Im-3m Ta(100) on Pnma Sr2Si(001), fit 2 by ML-r²SCAN+rVV10 (remark: this method failed a lab check) => work of separation 1.73 J/m²
P4/nmm Bi2OS2(001) on Fm-3m BaH2(110) by ML-r²SCAN+rVV10 (remark: this method failed a lab check) => work of separation 0.59 J/m²
P6/mmm BaAg5 (0001) with a Pm-3m CuAu3 (110) overlayer by ML-r²SCAN+rVV10 (remark: this method failed a lab check) => work of separation 2.45 J/m²
Cmcm InPO4 (011) with a P6_3/mmc Nb2AlC (0001) overlayer by ML-r²SCAN+rVV10 (remark: this method failed a lab check) => work of separation 2.89 J/m²
I4/mmm Ca4Sb2O (001) with a R-3m CuInO2 (01-12) overlayer, lattice match 2 by ML-r²SCAN+rVV10 (remark: this method failed a lab check) => work of separation 0.98 J/m²
P-4m2 InGaSb2(100) [zincblende (110)] on Fm-3m Cu(100) by ML-r²SCAN+rVV10 (remark: this method failed a lab check) => work of separation 1.75 J/m²
Fm-3m PbTe(110) on Pbam PbZrO3(001) by ML-r²SCAN+rVV10 (remark: this method failed a lab check) => work of separation 0.64 J/m²
C2/c LuNbO4 (010) with a P6_322 Ni3N (0001) overlayer by ML-r²SCAN+rVV10 (remark: this method failed a lab check) => work of separation 1.31 J/m²
I4/mmm TiAl3 (001) with an Amm2 BaTiO3 (100) overlayer by ML-r²SCAN+rVV10 (remark: this method failed a lab check) => work of separation 2.71 J/m²
P-3m1 Hf2N2S (0001) with an I4/mcm CoSn2 (100) overlayer by ML-r²SCAN+rVV10 (remark: this method failed a lab check) => work of separation 0.70 J/m²
P6_422 TaSi2 (0001) with a P6_3/mmc Mg (0001) overlayer by ML-r²SCAN+rVV10 (remark: this method failed a lab check) => work of separation 2.20 J/m²
I4/mmm La2O2Se (101) with a R-3m Bi2Te3 (0001) overlayer by ML-r²SCAN+rVV10 (remark: this method failed a lab check) => work of separation 0.34 J/m²
Imm2 Cu2SnTe3(010) on P63/mmc Ru(10-11) by ML-r²SCAN+rVV10 (remark: this method failed a lab check) => work of separation 2.46 J/m²
P6_3/mmc Co (0001) with a Fm-3m NaF (100) overlayer by ML-r²SCAN+rVV10 (remark: this method failed a lab check) => work of separation 0.54 J/m²
Fm-3m HfN (100) with an I4/mmm In (101) overlayer by ML-r²SCAN+rVV10 (remark: this method failed a lab check) => work of separation 1.50 J/m²
P4/mcc NbTe4 (100) with a R-3m RbDyO2 (0001) overlayer by ML-r²SCAN+rVV10 (remark: this method failed a lab check) => work of separation 0.41 J/m²